# Learned estimates of DFT results for known or invented materials (not simulated directly)

[ML-r2SCAN+rVV10] Ni(100)/monolayer WSe2 junction: unrelaxed work of separation W_sep = 1.25 J m-2
[ML-DFT-r2SCAN] CN3Re4 (R-3m, #166): predicted E_gap = 0.00 eV
[ML-DFT-r2SCAN] Na2MgZn4O7 (P3m1): shear modulus μ = 35.7 GPa
[ML-DFT-r2SCAN] InPd2 (C2/m, #12): electron-phonon resistivity at 300 K = 7.0 μΩ·cm
[ML-DFT-r2SCAN] CMg2N4Si (I-42m, #121): bulk modulus = 157 GPa
[ML-DFT-r2SCAN] Mg2Pt6TlVY13 (Amm2, #38): predicted E_gap = 0.00 eV
[ML-r2SCAN with HSE06's shift] amorphous Se74Ga14Te8As4 (remark: a learned potential made the glass; this method failed a lab check): predicted optical band gap E_g from the Tauc plot = 1.17 eV
[ML-DFT-r2SCAN] MgMn10SnSe12 (C2/m), neutral Se vacancy, Se-rich: energy of formation = 3.07 eV
[ML-DFT-HSE06] CO2Rh (P3221, #154): predicted E_gap = 1.50 eV
[ML-r2SCAN+rVV10] Al(100)/monolayer SnSe2 junction: unrelaxed work of separation W_sep = 5.86 J m-2
[ML-r2SCAN with HSE06 band edges] C4N5Rb (P21/c, #14), silicon at the nitrogen position (Si(N)) (remark: further charges may be stable): (0/-1) thermodynamic transition level above the valence band edge = 3.30 eV
[ML-r2SCAN with HSE06 band edges] MgO24P6Zr4 (R-3, #148), cobalt at the magnesium position (Co(Mg)) (remark: further charges may be stable): (0/-1) thermodynamic transition level above the valence band edge = 5.02 eV
[ML-DFT-r2SCAN] amorphous As67Zr19Ge14 oxide (remark: a learned potential made the glass): static k value = 9.4
[ML-DFT-r2SCAN] Ir2Sb2TiZr(11-1) surface (Pm, #6): surface energy σ = 1.76 J m-2
[ML-r2SCAN+U] O11Si4V2 (P1, #1): bulk modulus = 67 GPa
[ML-DFT-r2SCAN] Si(001) with a W5Si3 overlayer, with segregated Ge: γ_int = 1.51 J m-2
[ML-DFT-HSE06] GaIn3O6 (Ia-3, #206), tin at the indium position (Sn(In)) (remark: further charges may be stable): (+1/0) thermodynamic transition level above the valence band edge = 2.74 eV
[ML-DFT-HSE06] amorphous Ti45La39Mg16 oxide (remark: a learned potential made the glass): predicted band gap including tail states = 4.57 eV
[ML-DFT-r2SCAN] Co2Fe2MnTi3 (R-3m, #166): Drude plasma frequency = 3.42 eV
[ML-r2SCAN+rVV10] Zr(0001) bonded to B-type pentoxide-structured Nb2O5(110) (remark: this method failed a lab check): interface separation energy = 3.38 J m-2
[ML-DFT-r2SCAN] Co15Ga3MnZn3 (Pm, #6): predicted E_gap = 0.00 eV
[ML-DFT-r2SCAN] La6PtSn2(10-12) surface (P-62m, #189): E_vac − E_F = 2.89 eV
[ML-DFT-r2SCAN] NaO5SnTa (C2/c, #15), neutral tin vacancy defect (Vac(Sn)), Sn-rich: energy of formation = 9.26 eV
[ML-DFT-HSE06] Ca4Mg3O12SrTaY (P-1, #2) (remark: without LO-TO splitting): highest optical phonon frequency at Γ = 736 cm^-1
[ML-r2SCANh] Ag2HgSe2SiTe2 (C2, #5): optical dielectric constant = 8.7
[ML-DFT-r2SCAN] Ag2CdSiTeS3 (Cm): bulk modulus = 54 GPa
[ML-DFT-r2SCAN] amorphous Ta40Si37Al23 oxide (remark: a learned potential made the glass): formation energy per atom = -2.96 eV/atom
[ML-DFT-r2SCAN] Cu with Sn in solid solution (800 K): ΔG_seg (bulk → GB) = -0.60 eV
[an ML model of the study of a defect (r2SCAN, against HSE06's band edges)] TiO2 (I41/amd), interstitial H (remark: further charges may be stable): ΔE_f of the defect at midgap under optimal growth conditions for its formation = -0.49 eV
[ML-r2SCAN with HSE06 band edges] O25P6Si5 (R-3, #148), sulfur at the oxygen position (S(O)) (remark: further charges may be stable): (+1/0) thermodynamic transition level above the valence band edge = 1.18 eV
[ML-DFT-r2SCAN] F6OSn4 (P212121, #19): effective mass of electrons = 1.36 mₑ
[ML-HSE06, on the structure from r2SCAN] Hf2MnO6 (Pnnm, #58): optical dielectric constant = 5.14